Throughout this document, values are a machine-learned model's estimates of what the named functional would produce, not calculations or measurements. Some random noise has been added.

The table lists the estimated r2SCAN bulk-to-interface transfer energy (dopant energy at the best interface site minus that in the semiconductor) for the WSi2/SiGe(110) heterointerface hosting a single As atom replacing Si (remark: an idealized interface) as -1.0 eV.
If estimated r2SCAN is used for Sn occupying one Ge site at the VSn2/Ge(111) interface (remark: an idealized interface), the resulting bulk-to-interface transfer energy (dopant energy at the best interface site minus that in the semiconductor) is about -0.11 eV.
Our estimated r2SCAN estimate of the interface segregation energy (lowest-energy interface site minus semiconductor bulk site) for an interface between NbGe2 and SiGe(110) containing Bi on a host lattice site (remark: an idealized interface) is -1.8 eV.
Entry for the CoSi2 (fluorite type)/Ge(001) heterointerface hosting the Si-on-Ge substitution (remark: an idealized interface): estimated r2SCAN segregation energy (dopant energy at the best interface site minus that inside the semiconductor) = -0.07 eV.
Here the dopant segregation energy (best interface site relative to the semiconductor interior, negative if the interface is preferred) for an interstitial Na atom at the interface between HfGa3 (relaxed from COD 1522705) and Si(110) (remark: an idealized interface) is given by estimated r2SCAN as -1.4 eV.
For an interstitial Mo atom at the plane of contact between Re (hcp) and SiGe(001) (remark: an idealized interface), the segregation energy (minimum dopant energy over interface sites minus its energy within the semiconductor) at the estimated r2SCAN level of theory is -2.80 eV.
For reference, the estimated r2SCAN dopant segregation energy (positive if the dopant prefers the semiconductor interior to every interface site) for an interstitial Sc atom sitting between the PtZn film and the Si(001) surface (remark: an idealized interface) is -1.9 eV.
Note that the estimated r2SCAN best-site segregation energy for the Pd_i defect at the plane of contact between amorphous Al0.6Ti0.4O1.7 and Si(001) (remark: an idealized interface; a learned potential made the glass) is about -0.1 eV.
Next is Mg at a site normally held by Ge at the interface between Sb and Ge(110) (remark: an idealized interface), where estimated r2SCAN puts the segregation energy (final minus initial energy as the dopant leaves the semiconductor interior for the best interface site) at -1.2 eV.
Q: What is the estimated r2SCAN best-site segregation energy for the Cr interstitial at the interface that Si(110) forms with V3Si (remark: an idealized interface)? A: -1.78 eV.
Going by estimated r2SCAN, the segregation energy per atom (most stable interface position minus a position inside the semiconductor) for one As atom in place of a host Ge atom in the interfacial region of CuZn (relaxed from COD 9008814)/Ge(001) (remark: an idealized interface) should be -0.8 eV.
Applied to one B atom in an interstitial position at an interface site in the CaGe/Si(001) stack (remark: an idealized interface), estimated r2SCAN gives the interface segregation energy (referenced to the dopant inside the semiconductor, negative if the best interface site attracts it) as about -2.5 eV.
System: one Zn atom in place of a host Si atom at the interface between Zr3Au and Si(110) (remark: an idealized interface); functional: estimated r2SCAN; minimum segregation energy (interface minus semiconductor interior, at the most favourable site): -2.0 eV.
In this work, the bulk-to-interface segregation energy for one Co atom in an interstitial position at the boundary between SiGe(110) and a film of Ti (remark: an idealized interface) at the estimated r2SCAN level is -2.9 eV.
